At the ML-HSE06 level, BaCaLa2S4 (P2/m) shows an estimated band gap of 0.0 eV.
At the ML-HSE06 level, Ca5TeSe4 (P3m1) shows an estimated band gap of 2.2 eV.
According to ML-HSE06, huntite-type erbium aluminum borate (remark: 4f levels left out) has an estimated band gap of 7.6 eV.
At the ML-HSE06 level, HgInCl (P4/nmm) shows an estimated band gap of 0.0 eV.